Machine-learning estimates, not calculations

{"formula": "Ir3Si(001) (I4/mcm) deposited on Bi2SiO5(100) (Cmc21)", "xc": "ML-r2SCAN+rVV10", "remark": "this method failed a lab check: work of separation", "work of separation [J/m²]": 2.95}
{"formula": "LiRhO2(10-14) (R-3m) deposited on GeO2(110) (P42/mnm)", "xc": "ML-r2SCAN+rVV10", "work of separation [J/m²]": 1.39}
{"formula": "Bi2Te3(0001) (R-3m) deposited on In6S7(101) (P21/m)", "xc": "ML-r2SCAN+rVV10", "work of separation [J/m²]": 0.23}
{"formula": "Sr(111) on a Nb-terminated NbB2(0001) substrate", "xc": "ML-r2SCAN+rVV10", "remark": "this method has passed no lab check, and failed one on pairs that react", "work of separation [J/m²]": 1.9}
{"formula": "Zr5Si3(0001) (P63/mcm) deposited on ErAs(100) (Fm-3m)", "xc": "ML-r2SCAN+rVV10", "work of separation [J/m²]": 2.02}
{"formula": "P-62m TaN(10-11) on Pnma Co2Si(001)", "xc": "ML-r2SCAN+rVV10", "work of separation [J/m²]": 3.29}
{"formula": "RuAl(110) on a Ti-terminated Ti3SiC2(0001) substrate", "xc": "ML-r2SCAN+rVV10", "remark": "this method has passed no lab check, and failed one on pairs that react", "work of separation [J/m²]": 4.92}
{"formula": "Ti2AlN(0001) (P63/mmc) deposited on Th(110) (Fm-3m)", "xc": "ML-r2SCAN+rVV10", "work of separation [J/m²]": 3}
{"formula": "AuZn(110) (Pm-3m) deposited on Rh(110) (Fm-3m)", "xc": "ML-r2SCAN+rVV10", "work of separation [J/m²]": 3.87}
{"formula": "Ga2O3(100) (C2/m) deposited on Mg2PN3(100) (Cmc21)", "xc": "ML-r2SCAN+rVV10", "work of separation [J/m²]": 0.92}
{"formula": "ScAl3(110) (Pm-3m) deposited on MgCu2(110) (Fd-3m)", "xc": "ML-r2SCAN+rVV10", "work of separation [J/m²]": 3.23}
{"formula": "AlSb(110) (F-43m) deposited on CsICl2(01-12) (R-3m)", "xc": "ML-r2SCAN+rVV10", "work of separation [J/m²]": 0.71}
{"formula": "MoB2(10-14) (R-3m) deposited on ScNbO4(11-1) (P2/c)", "xc": "ML-r2SCAN+rVV10", "remark": "this method failed a lab check: work of separation", "work of separation [J/m²]": 1.47}
{"formula": "YIr2(111) (Fd-3m) deposited on WS2(0001) (P63/mmc)", "xc": "ML-r2SCAN+rVV10", "remark": "this method failed a lab check: work of separation", "work of separation [J/m²]": 1.64}
{"formula": "P63/mmc Zn(0001) on Ibam Ba2ZnBi2(010)", "xc": "ML-r2SCAN+rVV10", "remark": "this method failed a lab check: work of separation", "work of separation [J/m²]": 0.9}
{"formula": "PaAs(100) (Fm-3m) deposited on Cu2S(101) (P43212)", "xc": "ML-r2SCAN+rVV10", "remark": "this method failed a lab check: work of separation", "work of separation [J/m²]": 1.33}
{"formula": "PdAs2(110) (Pa-3) deposited on CrB(021) (Cmcm)", "xc": "ML-r2SCAN+rVV10", "work of separation [J/m²]": 3.11}
{"formula": "LuPd(111) (Pm-3m) deposited on Zr5Al3C(0001) (P63/mcm)", "xc": "ML-r2SCAN+rVV10", "work of separation [J/m²]": 3.82}
{"formula": "CoSi2(110) (Fm-3m) deposited on Tb(10-10) (P63/mmc)", "xc": "ML-r2SCAN+rVV10", "work of separation [J/m²]": 3.55}
{"formula": "NbIr(100) (P4/mmm) deposited on SrHfO3(010) (Pnma)", "xc": "ML-r2SCAN+rVV10", "remark": "this method failed a lab check: work of separation", "work of separation [J/m²]": 2.18}
{"formula": "ScAl3(100) (Pm-3m) deposited on Si3Ge(210) (P-4m2) [diamond structure (310)]", "xc": "ML-r2SCAN+rVV10", "remark": "this method failed a lab check: work of separation", "work of separation [J/m²]": 2}
{"formula": "Pm-3m LuPd(110) on Pm-3m ErMg(111)", "xc": "ML-r2SCAN+rVV10", "work of separation [J/m²]": 2.34}
{"formula": "Ni3Si(111) (Pm-3m) deposited on NbGe2(0001) (P6222)", "xc": "ML-r2SCAN+rVV10", "work of separation [J/m²]": 4.25}
{"formula": "Pm-3m SrHg(110) on P-3m1 Ba3MgNb2O9(10-12)", "xc": "ML-r2SCAN+rVV10", "remark": "this method failed a lab check: work of separation", "work of separation [J/m²]": 1.33}